Estimates from a network trained on simulations for possibly hypothetical materials

[ML-r2SCAN] FeMnPt₂ (P4/mmm): bare plasma frequency ω_pl = 4.17 eV
[ML-r2SCAN] LiTlWO₄ (Cm): estimated electronic band gap = 4.39 eV
[ML-PBEsol + spin-orbit coupling] TbOsB₂ (Pnma): resistivity ρ at 300 K = 173 μΩ cm
[ML-HSE06 + spin-orbit coupling] GaP/AlAs heterostructure grown on Ge(110) (remark: this method failed a lab check): VBO (GaP relative to AlAs) = 0.24 eV
[an ML model of the study of a defect (r²SCAN, against HSE06's band edges, with one trapped carrier's self-interaction removed)] Sr₆Cu₃SnS₂O₁₆ (P2₁/c), Sr-site vacancy (remark: further charges may be stable): defect formation energy at mid-gap under the most favorable growth conditions = 1.19 eV
[ML-PBEsol] CdGa35Al3N39 (R3), (10-14) surface: vacuum work function = 5.41 eV
[ML-HSEsol] AgScSe₂ (R3m): low-frequency dielectric constant = 17.0
[ML-PBEsol] YbPd4Se (Cmmm): estimated electronic band gap = 0.00 eV
[ML-r²SCAN+rVV10] P6₃/mmc Ti(0001)/P6₃/mmc BaNiO₃(101̄0) interface (remark: this method failed a lab check): separation work = 5.62 J m⁻²
[ML-HSE06 + spin-orbit coupling] GaSb/In₀.₃₁₂₅Al₀.₆₈₇₅As₀.₈₇₅P₀.₁₂₅ heterostructure grown on InP(001) (remark: this method failed a lab check): VBO (GaSb relative to In₀.₃₁₂₅Al₀.₆₈₇₅As₀.₈₇₅P₀.₁₂₅) = 1.19 eV
[ML-HSE06] Gd₁₄O₁₆(SeO₄)₅ (C2): estimated electronic band gap = 4.59 eV
[ML-r²SCAN on a learned potential's paths] FeCu (P4/mmm), interstitial Cu diffusion, path: the easiest: migration energy ΔE_m = 0.12 eV